Learned estimates of DFT results (not calculations).

## Ni₃P₃S (space group Cm)
ML-r2SCAN+rVV10 results
size of the spin polarisation at Fermi level: 2 %

## Cu₈Fe₃Mn (space group P4/mmm)
ML-r2SCAN results
size of the spin polarisation at Fermi level: 10 %

## Mn₂Se₆Ta (space group C2/m)
ML-r2SCAN results
size of the spin polarisation at Fermi level: 82 %

## CaCuF₆ (space group R3̄m)
ML-r2SCAN results
size of the spin polarisation at Fermi level: 97 %